Learned estimates of DFT results (not first-principles results):

Pd10Zn (space group C2/m) / ML-r²SCAN / DOS at the Fermi level 1.37 per eV per atom
Ti8Sb8CN7 (space group P21/m) / ML-r2SCAN+rVV10 / DOS at the Fermi level 0.275 per eV per atom
Cu6Ni2Sn3Au4 (space group P-3m1) / ML-r²SCAN / DOS at the Fermi level 0.346 per eV per atom
Al4Pt3Ga (space group Pmm2) / ML-r²SCAN / DOS at the Fermi level 0.260 per eV per atom
Ba2Hf4Mg7ZnAu8 (space group P-3m1) / ML-r²SCAN / DOS at the Fermi level 0.551 per eV per atom
LuHgO3 (space group P63cm) / ML-r2SCAN+U+rVV10 / DOS at the Fermi level 0.314 per eV per atom
Ag2CoSe3S (space group P21/m) / ML-r2SCAN+rVV10 / DOS at the Fermi level 0.350 per eV per atom
TiNbAs (space group P2/m) / ML-r²SCAN / DOS at the Fermi level 0.515 per eV per atom
Y3CuNi2 (space group P-3m1) / ML-r²SCAN / DOS at the Fermi level 0.69 per eV per atom
NiY3Pd4 (space group Im-3m) / ML-r²SCAN / DOS at the Fermi level 0.523 per eV per atom
Hf3V3In2Ga2Co8 (space group Cm) / ML-r²SCAN / DOS at the Fermi level 0.470 per eV per atom
NiRu3Mo12 (space group P4/mmm) / ML-r²SCAN / DOS at the Fermi level 0.73 per eV per atom